Estimates for ideal, clean interfaces

ScB12(111) [Fm-3m]/MgBr2(0001) [P-3m1]
functional: ML-predicted r2SCAN+rVV10
remark: this method failed a lab check: work of separation
work of separation per unit area: 0.28 J/m^2

RbAlF4(100) [P4/mbm]/Cs2HgO2(110) [I4/mmm]
functional: ML-predicted r2SCAN+rVV10
work of separation per unit area: 0.41 J/m^2

P6/mmm NbB2(10-11) on Fm-3m LaMg3(111)
functional: ML-predicted r2SCAN+rVV10
work of separation per unit area: 2.55 J/m^2

Mg(10-10) [P63/mmc]/Cu2CdSiS4(010) [Pmn21]
functional: ML-predicted r2SCAN+rVV10
remark: this method failed a lab check: work of separation
work of separation per unit area: 0.67 J/m^2

Sc5Si3(0001) [P63/mcm]/Ta2AlC(0001) [P63/mmc]
functional: ML-predicted r2SCAN+rVV10
work of separation per unit area: 4.04 J/m^2

Ru7B3(11-20) [P63mc]/Lu(0001) [P63/mmc]
functional: ML-predicted r2SCAN+rVV10
work of separation per unit area: 4.9 J/m^2

Ibam Ti6Ge5(010) on R-3m RbDyO2(10-14)
functional: ML-predicted r2SCAN+rVV10
remark: this method failed a lab check: work of separation
work of separation per unit area: 1.28 J/m^2

Sr(111) coating on Zr-ended ZrB2(0001) (aluminium diboride type)
functional: ML-predicted r2SCAN+rVV10
remark: this method has passed no lab check, and failed one on pairs that react
interface separation energy: 1.73 J/m^2

Fm-3m Pd(100) on Pmmn Cu3Sn(021)
functional: ML-predicted r2SCAN+rVV10
work of separation per unit area: 3.51 J/m^2

Im-3m Li(100) on Fm-3m Cu(110)
functional: ML-predicted r2SCAN+rVV10
work of separation per unit area: 2.19 J/m^2

Zr2Ni(101) [I4/mcm]/Cu(111) [Fm-3m]
functional: ML-predicted r2SCAN+rVV10
work of separation per unit area: 3.3 J/m^2

NbN(10-12) [P-6m2]/SnTe(110) [Fm-3m]
functional: ML-predicted r2SCAN+rVV10
remark: this method failed a lab check: work of separation
work of separation per unit area: 2.16 J/m^2

Pt(001) coating on CaF2(110) (fluorite type)
functional: ML-predicted r2SCAN+rVV10
remark: this method failed a lab check: a work of adhesion's change between two substrates
interface separation energy: 0.59 J/m^2

Fe3C(010) [Pnma]/WSi2(110) [I4/mmm]
functional: ML-predicted r2SCAN+rVV10
work of separation per unit area: 4.31 J/m^2

Th(110) [Fm-3m]/TiAl3(101) [I4/mmm]
functional: ML-predicted r2SCAN+rVV10
work of separation per unit area: 2.72 J/m^2

TeO2(101) [P41212]/MgWO4(010) [P2/c]
functional: ML-predicted r2SCAN+rVV10
work of separation per unit area: 0.6 J/m^2

ZrOS(100) [P213]/RbAu(100) [Pm-3m]
functional: ML-predicted r2SCAN+rVV10
work of separation per unit area: 1.44 J/m^2

LiPb(10-11) [R-3m]/Sm2O2S(0001) [P-3m1]
functional: ML-predicted r2SCAN+rVV10
remark: this method failed a lab check: work of separation
work of separation per unit area: 0.88 J/m^2

MnPt(110) [P4/mmm]/CaF2(110) [Fm-3m]
functional: ML-predicted r2SCAN+rVV10
remark: this method failed a lab check: work of separation
work of separation per unit area: 0.93 J/m^2

YSi2(10-10) [P6/mmm]/Cu6Sn5(110) [C2/c]
functional: ML-predicted r2SCAN+rVV10
work of separation per unit area: 1.79 J/m^2

Im-3m Nb(111) on I4/mcm Mo2B(001)
functional: ML-predicted r2SCAN+rVV10
work of separation per unit area: 4.75 J/m^2

CoSi2(111) [Fm-3m]/Cu2SnTe3(101) [Imm2]
functional: ML-predicted r2SCAN+rVV10
work of separation per unit area: 1.52 J/m^2

Dy(10-10) [P63/mmc]/Ca4P2O(001) [I4/mmm]
functional: ML-predicted r2SCAN+rVV10
remark: this method failed a lab check: work of separation
work of separation per unit area: 1.23 J/m^2

NbAs2(10-1) [C2/m]/Pd(100) [Fm-3m]
functional: ML-predicted r2SCAN+rVV10
work of separation per unit area: 3.12 J/m^2